Estimated by a model fitted to DFT

α-Al(100)/hexagonal NbN(10-12) stack by ML-predicted r²SCAN+rVV10 → work of separation per unit area 3.4 J/m^2
antiperovskite Ti3InN(100)/α-Nd2S3(101) stack by ML-predicted r²SCAN+rVV10 (remark: this method failed a lab check: work of separation) → work of separation per unit area 1.78 J/m^2
Zr(0001) on Si-ended CoSi(111) (FeSi structure) by ML-predicted r²SCAN+rVV10 (remark: this method has passed no lab check, and failed one on pairs that react) → interface separation energy 4.66 J/m^2
cubic LaNi2(111)/cubic Si(111) stack by ML-predicted r²SCAN+rVV10 (remark: this method failed a lab check: work of separation) → work of separation per unit area 2.85 J/m^2
cubic LaPt2(111)/monoclinic TaSb2(10-1) stack by ML-predicted r²SCAN+rVV10 → work of separation per unit area 2.32 J/m^2
hexagonal Hf2S(0001)/rhombohedral PdCoO2(0001) stack by ML-predicted r²SCAN+rVV10 → work of separation per unit area 6.19 J/m^2
TaN(10-10) (P-62m)/cubic MgAg(110) stack by ML-predicted r²SCAN+rVV10 → work of separation per unit area 2.73 J/m^2
WC-type ZrTe(10-10)/cubic HfRu(111) stack by ML-predicted r²SCAN+rVV10 → work of separation per unit area 2.3 J/m^2
Fm-3m Rh2P(110) on Pmmn Cu3Al(001) by ML-predicted r²SCAN+rVV10 → work of separation per unit area 2.84 J/m^2
tetragonal CoGa3(001)/tetragonal KGa3(112) stack by ML-predicted r²SCAN+rVV10 (remark: this method failed a lab check: work of separation) → work of separation per unit area 2 J/m^2
cubic Ca(110)/cubic SrF2(110) stack by ML-predicted r²SCAN+rVV10 (remark: this method failed a lab check: work of separation) → work of separation per unit area 1.1 J/m^2
β-Mo2N(100)/orthorhombic Ag5SbS4(010) stack by ML-predicted r²SCAN+rVV10 (remark: this method failed a lab check: work of separation) → work of separation per unit area 2.28 J/m^2
P4/nmm AgLaOS(001) on P-4m2 Si3Ge(110) [diamond structure (100)] by ML-predicted r²SCAN+rVV10 → work of separation per unit area 2.36 J/m^2
tetragonal Ta2Ni(101)/tetragonal TiAl(101) stack by ML-predicted r²SCAN+rVV10 → work of separation per unit area 4.2 J/m^2
orthorhombic Cu2SnTe3(101)/tetragonal TiAl3(101) stack by ML-predicted r²SCAN+rVV10 → work of separation per unit area 1.83 J/m^2
cubic V3Sb(100)/trigonal La2O3(0001) stack by ML-predicted r²SCAN+rVV10 (remark: this method failed a lab check: work of separation) → work of separation per unit area 1.68 J/m^2
antiperovskite Ti3InN(100)/tetragonal Sr2Nb5O9(001) stack by ML-predicted r²SCAN+rVV10 → work of separation per unit area 3.51 J/m^2
WC-type ZrTe(11-20)/tetragonal SnO2(100) stack by ML-predicted r²SCAN+rVV10 (remark: this method failed a lab check: work of separation) → work of separation per unit area 2.58 J/m^2
cubic CoSi(100)/hcp Os(0001) stack by ML-predicted r²SCAN+rVV10 → work of separation per unit area 4.31 J/m^2
trigonal SiTe2(10-10)/cubic LiI(111) stack by ML-predicted r²SCAN+rVV10 (remark: this method failed a lab check: work of separation) → work of separation per unit area 0.23 J/m^2
P63/mmc Co(0001) on I41/amd SrCu2O2(100) by ML-predicted r²SCAN+rVV10 (remark: this method failed a lab check: work of separation) → work of separation per unit area 1.37 J/m^2
trigonal Co2AlSi2(01-11)/half-Heusler HoNiSb(110) stack by ML-predicted r²SCAN+rVV10 (remark: this method failed a lab check: work of separation) → work of separation per unit area 2.23 J/m^2
hexagonal Co(10-11)/hexagonal NbB2(10-11) stack by ML-predicted r²SCAN+rVV10 → work of separation per unit area 3.79 J/m^2
Pm-3m TbHg(110) on Cmcm SrSn(010) by ML-predicted r²SCAN+rVV10 → work of separation per unit area 1.12 J/m^2
antifluorite Rh2P(110)/rhombohedral Ba2PCl(10-14) stack by ML-predicted r²SCAN+rVV10 (remark: this method failed a lab check: work of separation) → work of separation per unit area 1.33 J/m^2
orthorhombic La3TaO7(100)/cubic BaO(100) stack by ML-predicted r²SCAN+rVV10 → work of separation per unit area 0.9 J/m^2
cubic RuSi(110)/cubic BP(110) stack by ML-predicted r²SCAN+rVV10 → work of separation per unit area 2.63 J/m^2
orthorhombic Y4C5(100)/hexagonal ZnS(10-10) stack by ML-predicted r²SCAN+rVV10 (remark: this method failed a lab check: work of separation) → work of separation per unit area 1.82 J/m^2
face-centered cubic Ni(100)/hexagonal WSe2(0001) stack by ML-predicted r²SCAN+rVV10 (remark: this method failed a lab check: work of separation) → work of separation per unit area 1.3 J/m^2
cubic ErSb(100)/orthorhombic MgB4(101) stack by ML-predicted r²SCAN+rVV10 (remark: this method failed a lab check: work of separation) → work of separation per unit area 1.47 J/m^2
AlB2-type ThNi2(10-10)/tetragonal Sn(100) stack by ML-predicted r²SCAN+rVV10 → work of separation per unit area 2.97 J/m^2
monoclinic SrGa4O7(110)/hexagonal LaSeF(10-14) stack by ML-predicted r²SCAN+rVV10 → work of separation per unit area 1.35 J/m^2